Task: estimate the ML-r2SCAN+rVV10 result for the Pt(100)/MoSi2N4 monolayer contact.
Answer: work of separation without relaxation 0.58 J/m²

Task: estimate the ML-r2SCAN+rVV10 result for the PdTe2/MoS2 monolayer contact.
Answer: work of separation without relaxation 0.28 J/m²

Task: estimate the ML-r2SCAN+rVV10 result for the Cd(0001)/BiOBr monolayer contact.
Answer: work of separation without relaxation 0.33 J/m²

Task: estimate the ML-r2SCAN+rVV10 result for monolayer PdSe2 on Au(111).
Answer: work of separation without relaxation 0.83 J/m²

Task: estimate the ML-r2SCAN+rVV10 result for the NiSi2(110)/ZrS2 monolayer contact.
Answer: work of separation without relaxation 0.39 J/m²

Q: What does ML-r2SCAN+rVV10 give for the Ta2Se/GaSe monolayer contact?
A: The work of separation without relaxation is 0.28 J/m².

Task: estimate the ML-r2SCAN+rVV10 result for the ZrC(100)/WSSe monolayer (Se side down) contact.
Answer: work of separation without relaxation 0.48 J/m²

Q: What does ML-r2SCAN+rVV10 give for the CoSi2(110)/MoS2 monolayer contact?
A: The work of separation without relaxation is 0.66 J/m².

Q: What does ML-r2SCAN+rVV10 give for the graphite/WSSe monolayer (Se side down) contact?
A: The work of separation without relaxation is 0.33 J/m².

Q: What does ML-r2SCAN+rVV10 give for the WSi2(110)/BiOBr monolayer contact?
A: The work of separation without relaxation is 0.51 J/m².

Task: estimate the ML-r2SCAN+rVV10 result for the PtTe/SnSe monolayer contact.
Answer: work of separation without relaxation 0.42 J/m²

Task: estimate the ML-r2SCAN+rVV10 result for the Pt(110)/InSe monolayer contact.
Answer: work of separation without relaxation 1.31 J/m²

Q: What does ML-r2SCAN+rVV10 give for the Sc(0001)/HfSe2 monolayer contact?
A: The work of separation without relaxation is 2.12 J/m².

Q: What does ML-r2SCAN+rVV10 give for the Mg(0001)/h-BN monolayer contact?
A: The work of separation without relaxation is 0.19 J/m².

Q: What does ML-r2SCAN+rVV10 give for monolayer SnS on Ir(110)?
A: The work of separation without relaxation is 3.60 J/m².

Q: What does ML-r2SCAN+rVV10 give for the Mg(10-10)/α-In2Se3 monolayer (tetrahedral In down) contact?
A: The work of separation without relaxation is 1.10 J/m².

Task: estimate the ML-r2SCAN+rVV10 result for the TaN(100)/Bi2Se3 monolayer contact.
Answer: work of separation without relaxation 2.72 J/m²

Task: estimate the ML-r2SCAN+rVV10 result for the Y(0001)/MoSe2 monolayer contact.
Answer: work of separation without relaxation 2.04 J/m²

Task: estimate the ML-r2SCAN+rVV10 result for monolayer GaS on ZrN(100).
Answer: work of separation without relaxation 1.45 J/m²

Task: estimate the ML-r2SCAN+rVV10 result for the Pt(110)/phosphorene monolayer contact.
Answer: work of separation without relaxation 3.75 J/m²

Task: estimate the ML-r2SCAN+rVV10 result for the Pd(100)/ZrS2 monolayer contact.
Answer: work of separation without relaxation 1.79 J/m²

Task: estimate the ML-r2SCAN+rVV10 result for the TiSe2/PtSe2 monolayer contact.
Answer: work of separation without relaxation 0.28 J/m²

Task: estimate the ML-r2SCAN+rVV10 result for the Sn(101)/ZrNCl monolayer contact.
Answer: work of separation without relaxation 0.26 J/m²

Q: What does ML-r2SCAN+rVV10 give for the Ni(100)/SnS2 monolayer contact?
A: The work of separation without relaxation is 5.74 J/m².